Ba₃OsSn₂O₉ (#164) was studied in ML-r2SCAN+U, where its highest phonon frequency equals 752 cm-1.

Si₃In₂ (#127) was studied in ML-r2SCAN, where its highest phonon frequency equals 428 cm-1.

zinc indium sulfide (ZnIn₂S₄) (#121) was studied in ML-r2SCAN+rVV10, where its highest phonon frequency equals 356 cm-1.

Mg₄Te₃S (#115) was studied in ML-r2SCAN+rVV10, where its highest phonon frequency equals 351 cm-1.

Within ML-r2SCAN+U, strontium molybdate(IV) (SrMoO₃) (#20) is found to have a highest phonon frequency of 781 cm-1.

Rb₄BeSb₂ (#166) was studied in ML-r2SCAN+rVV10, where its highest phonon frequency equals 723 cm-1.

löllingite (iron diarsenide) was studied in ML-r2SCAN, where its highest phonon frequency equals 363 cm-1.

RbH₅C₃Se₂Br₂O₉ (#58) was studied in ML-r2SCAN+rVV10, where its highest phonon frequency equals 3368 cm-1.

Within ML-r2SCAN, KPrO₂ (#141) is found to have a highest phonon frequency of 523 cm-1.

Within ML-r2SCAN, Ta₈Ru (#204) is found to have a highest phonon frequency of 206 cm-1.

Within ML-r2SCAN, Fr₃CoH₆ (#225) is found to have a highest phonon frequency of 1678 cm-1.

Within ML-r2SCAN, SeRhCr (#62) is found to have a highest phonon frequency of 282 cm-1.

Zr₂Rh (#194) was studied in ML-r2SCAN, where its highest phonon frequency equals 220 cm-1.

Cu(BrO₃)(OH) (#62) was studied in ML-r2SCAN+rVV10, where its highest phonon frequency equals 3691 cm-1.

NbFeGe (Pnma) was studied in ML-r2SCAN, where its highest phonon frequency equals 307 cm-1.

Within ML-r2SCAN+rVV10, K₂WS₄ (#62) is found to have a highest phonon frequency of 505 cm-1.

Within ML-r2SCAN, cubic perovskite potassium calcium fluoride is found to have a highest phonon frequency of 531 cm-1.

CdY₂SnO₆ (#1) was studied in ML-r2SCAN, where its highest phonon frequency equals 652 cm-1.

Within ML-r2SCAN+U, ErHg₃Zn₄O₁₂ (#204) is found to have a highest phonon frequency of 626 cm-1.

Within ML-r2SCAN+rVV10, SrGd₂Ta₂O₉ (#36) is found to have a highest phonon frequency of 897 cm-1.

Within ML-r2SCAN, Y₄IrAg (#216) is found to have a highest phonon frequency of 188 cm-1.

Within ML-r2SCAN, Ga(HCO₂)₃ (#160) is found to have a highest phonon frequency of 3232 cm-1.

Within ML-r2SCAN, AgP15 (P-1) is found to have a highest phonon frequency of 489 cm-1.

Within ML-r2SCAN, NaCaB₅O₉ (#14) is found to have a highest phonon frequency of 1554 cm-1.